Crystal & Method & Unrelaxed work of separation [J/m²] \\
\hline
Pt (111)/ML PtTe₂ junction & ML-r2SCAN+rVV10 & 1.79 \\